Neural-network predictions for real and hypothetical materials (not simulated directly)

We ran ML-HSE06+SOC on the junction between In₀.₀₆₂₅Al₀.₆₈₇₅Ga₀.₂₅As₀.₁₈₇₅Sb₀.₈₁₂₅ and MgSe₀.₂₅Te₀.₇₅, coherently strained to (001)-oriented CdTe (remark: this method failed a lab check) and found that its valence-band offset (In₀.₀₆₂₅Al₀.₆₈₇₅Ga₀.₂₅As₀.₁₈₇₅Sb₀.₈₁₂₅ minus MgSe₀.₂₅Te₀.₇₅) is 1.3 eV. When F-terminated diamond (111) covered by yttrium monotelluride is calculated with ML-r2SCAN with HSE06 band edges (remark: this method failed a lab check), the n-type SBH is 0.5 eV.